Approximate values from a learned model:

Ag2InAlSe4 (I-4), Si-for-Al substitution / ML-hybrid DFT (HSE06) (remark: further charges may be stable) / donor ionization energy (+/0): 0.0 eV
InAlAs2 (R3m), Ni-for-Al substitution / ML-r2SCAN+rVV10 with HSE06 band edges (remark: further charges may be stable) / donor ionization energy (+/0): 1.5 eV